In place of calculations or measurements, all entries below give a machine-learned model's estimate of what the named method would yield. Some random noise has been added.

Method: ML-r2SCAN+rVV10; property: separation energy per unit area (after relaxation, impurity kept on the side that minimizes the energy); structure: a layer of Mo (110) on a substrate of C-terminated W$_2$C (110) with carbon at an areal density of 3.8 nm^-2 sandwiched between them (remark: this method has passed no lab check, and failed one on pairs that react); value: 3.8 J m⁻².
In this work, the relaxed separation work for Ta (110)/MgO (110) with 9.2e14 atoms/cm² of nitrogen between film and substrate (remark: this method failed a lab check: a work of adhesion's change between two substrates) at the ML-r2SCAN+rVV10 level is 1.76 J m⁻².
Using ML-DFT-HSE06, we find that the binding energy (positive if they attract) (between neutral defects) for a vacancy of P next to Te on P's site in zinc-blende GaP (F-43m) is 1.3 eV.
Density functional theory with ML-DFT-r2SCAN puts the interfacial work of separation (both surfaces relaxed, impurity retained by the one that binds it more strongly) for Os (0001) in contact with Pt-terminated PtCoO$_2$ (0001) across an interface containing 8.3 phosphorus atoms per square nanometre (remark: not checked against measurements) at 3.2 J m⁻².
